Values estimated by a neural network for materials that may not exist (not calculations):

When the (001) Ag2Rh5B surface (I4/mcm) is calculated with an ML model of the study of adsorption in HSE06+D4 (starting from r2SCAN's structures), the adsorption energy E_ads of CO calculated using HSE06 with the D4 dispersion correction is -1.9 eV. We ran an ML model of the study of adsorption in HSE06 (starting from r2SCAN's structures) on the (112) Ru2BaTe2 surface (I4/mmm) and found that its adsorption energy E_ads of H at the HSE06 level is -0.7 eV. When the (100) BiRuY3 surface (P2_1/m) is calculated with ML-r2SCAN, the DFT-r2SCAN adsorption energy of atomic oxygen is -3.0 eV. When the (31-2) ScCu3O6 surface (C2/m) is calculated with an ML model of the study of adsorption in HSE06+D4 (starting from r2SCAN's structures), the HSE06+D4 adsorption energy of hydrogen is -2.5 eV. When the (100) Pd3Zn2VTi6La surface (Amm2) is calculated with ML-RPBE, the DFT-RPBE adsorption energy E_ads of O is -2.8 eV. We ran ML-r2SCAN on the (010) Cr3Se4 surface (Cm) and found that its DFT-r2SCAN adsorption energy of atomic nitrogen is 0.6 eV. We ran an ML model of the study of adsorption in HSE06 (starting from r2SCAN's structures) on the (010) AmBe2Si2O7 surface (Pmn2_1) and found that its adsorption energy E_ads of O at the HSE06 level is 1.0 eV. We ran ML-RPBE on the (22-1) CdAg2GeTe2S2 surface (C2) and found that its RPBE E_ad(CO) is -0.2 eV. We ran ML-BEEF-vdW, on RPBE's structures on the (010) Nb5B6 surface (Cmmm) and found that its E_ads of OH (BEEF-vdW) is -1.8 eV. We ran ML-RPBE on the (10-10) MoFe2O6 surface (P321) and found that its DFT-RPBE adsorption energy E_ads of H is -0.9 eV. When the (100) Cr14Ca8Sr2O31 surface (Fd-3m) is calculated with ML-r2SCAN, the DFT-r2SCAN adsorption energy of atomic hydrogen is -0.7 eV. We ran an ML model of the study of adsorption in HSE06 (starting from r2SCAN's structures) on the (10-13) surface of Hf3C2N (P-3m1) and found that its adsorption energy E_ads of Cl at the HSE06 level is -2.0 eV.